monoclinic C2H7BaO8As (P2_1/c)
functional: ML-r2SCAN+rVV10 shifted to the HSE06 gap
Vd: 63

rhombohedral Y4Ag3Ga (R-3m)
functional: ML-r2SCAN
DOS at the Fermi level (SOC included): 0.67 per eV per atom

rhombohedral Ba3Pt7Ga2 (R-3m)
functional: ML-r2SCAN
imaginary dielectric function ε2 (interband only) at 1 eV: 34.0

rhombohedral RbCeSe2 (R-3m)
functional: ML-r2SCAN+rVV10
single-crystal elastic constant C33: 54 GPa